ML-r²SCAN+rVV10 shifted to the HSE06 gap predicts that Tl3Ce3HfS8 [R-3m] has an efficiency of an ideal solar cell 0.5 μm thick by direct absorption of 10.6 %.
ML-r²SCAN shifted to the HSE06 gap predicts that Na2CdH2Cl2 [Imma] has an efficiency of an ideal solar cell 0.5 μm thick by direct absorption of 0.0 %.
ML-r²SCAN+U+rVV10 shifted to the HSE06 gap gives SrO(HSO<sub>4</sub>)(SO<sub>4</sub>) [P2<sub>1</sub>/c, no. 14] an efficiency of an ideal solar cell 0.5 μm thick by direct absorption of 0.3 %.
ML-r²SCAN shifted to the HSE06 gap predicts that AcRhSeO6 [P312] has an efficiency of an ideal solar cell 0.5 μm thick by direct absorption of 0.8 %.
ML-r²SCAN+rVV10 shifted to the HSE06 gap predicts that C15H15HfO2 [P-1] has an efficiency of an ideal solar cell 0.5 μm thick by direct absorption of 0.6 %.
ML-r²SCAN+U shifted to the HSE06 gap predicts that Sr<sub>2</sub>Mn<sub>4</sub>Fe<sub>6</sub>SnO<sub>21</sub> [R-3, no. 148] has an efficiency of an ideal solar cell 0.5 μm thick by direct absorption of 4.4 %.
ML-r²SCAN+rVV10 shifted to the HSE06 gap gives Sc2TeS2 [R-3m] an efficiency of an ideal solar cell 0.5 μm thick by direct absorption of 10.3 %.
ML-r²SCAN shifted to the HSE06 gap predicts that MgNbFeGa [F-43m] has an efficiency of an ideal solar cell 0.5 μm thick by direct absorption of 17.8 %.